Estimates from a network trained on simulations for known or invented materials (not calculations)

ML-r2SCAN run on Sm3WO6(GaO3) (P63) (remark: 4f levels left out) finished: predicted bandgap volume deformation potential αV = -0.37 eV
ML-r2SCAN run on CaHg₂O₆S₂ (C2/m, no. 12) finished: predicted bandgap volume deformation potential αV = -0.50 eV
ML-r²SCAN+rVV10 run on CsSSe₂ (P-42₁m, no. 113) finished: predicted bandgap volume deformation potential αV = 0.73 eV
ML-r2SCAN run on Ge₂HfN₆O₆Y₆ (P6₃/mmc, no. 194) finished: predicted bandgap volume deformation potential αV = -1.52 eV
ML-r2SCAN run on ordered Sr₀.₅Ca₀.₅As₂O₄ (P2₁, no. 4) finished: predicted bandgap volume deformation potential αV = 1.29 eV
ML-r²SCAN+U run on CrF₆Sn₂ (C2/c, no. 15) finished: predicted bandgap volume deformation potential αV = 0.94 eV
ML-r2SCAN run on Ba2MgSe3 (Immm) finished: predicted bandgap volume deformation potential αV = 1.95 eV
ML-r2SCAN run on F₃NSr₃ (P2₁/m, no. 11) finished: predicted bandgap volume deformation potential αV = -2.39 eV
ML-r2SCAN run on BaK₂P₃Sn₂ (P-1, no. 2) finished: predicted bandgap volume deformation potential αV = -0.47 eV
ML-r2SCAN run on AsBMg₃N₂ (P2₁3, no. 198) finished: predicted bandgap volume deformation potential αV = -3.10 eV
ML-r²SCAN+U run on Cr3Si3Sn2PtO18 (Pca21) finished: predicted bandgap volume deformation potential αV = -0.94 eV
ML-r²SCAN+rVV10 run on H₇IN₂O₃Pb₇ (P-1, no. 2) finished: predicted bandgap volume deformation potential αV = 1.93 eV
ML-r2SCAN run on Ca2Ge4O9F2 (Pccm) finished: predicted bandgap volume deformation potential αV = -7.74 eV
ML-r2SCAN run on ordered Zn₀.₇₅Cd₀.₂₅O (I-42m, no. 121) finished: predicted bandgap volume deformation potential αV = -0.72 eV
ML-r2SCAN run on O₆PtSr₄ (R-3c, no. 167) finished: predicted bandgap volume deformation potential αV = -1.14 eV
ML-r²SCAN+U run on Cu₂O₆SnZr (R3, no. 146) finished: predicted bandgap volume deformation potential αV = 0.33 eV